ML estimates for known or invented materials.

Calculations on Si substituting for P (Si_{P}) in hexagonal BHP in #186 with an ML model of the study of a defect (r²SCAN, against HSE06's band edges) (remark: further charges may be stable) yield a mid-gap defect formation energy in the most favourable chemical-potential limit of 0.74 eV.